CaSnPbCl2O2 (C2/c) / ML-r2SCAN / bulk modulus 27 GPa
K2PbV4O12 (I-4, #82) / ML-HSE06 / predicted band-gap energy 4.1 eV
amorphous Ta55Al23Lu22 oxide / ML-r2SCAN with HSE06's shift (remark: a learned potential made the glass; this method failed a lab check) / predicted Tauc gap energy ET 4.9 eV
ordered Er8Al0.5In3.5Au7Cl (Cmc21, #36) / ML-r2SCAN / shear modulus 37 GPa
Ba6MnAgSbP (P4/nmm) / ML-r2SCAN / heat of formation -0.6 eV per atom
SiPb2O6 (Pbcn, #60) / ML-r2SCAN+U / electron band mass 0.23 mₑ
NaCa2TaAl2O7 (P-4m2, #115) / ML-HSEsol / predicted band-gap energy 1.2 eV
Tb2Sc2In2SbAu (Pmmm, #47) / ML-r2SCAN / Drude plasma energy ħΩ_p 3.0 eV
La5V30Sn5C17 (Cmme, #67) / ML-r2SCAN / predicted band-gap energy 0.0 eV
CaBi2MnO6 (R-3, #148) / ML-r2SCAN+U / hole mass 2.9 mₑ
melt-quenched amorphous MgO–Y2O3–Ta2O5 (72.6 mol% MgO, 21.7 mol% Y2O3, 5.7 mol% Ta2O5) / ML-r2SCAN with HSE06's shift (remark: a learned potential made the glass; this method failed a lab check) / predicted Tauc gap energy ET 5.1 eV
NaS5O13 (P21, #4) / ML-r2SCAN+U / bulk modulus 15 GPa